AgIn3IrPtY3 (Cm) / ML-DFT-r2SCAN / plasma energy: 3.53 eV
Hf2Pd/Si(111) Schottky junction, with segregated Sn / ML-DFT-r2SCAN / interfacial energy σ: 0.35 J m⁻²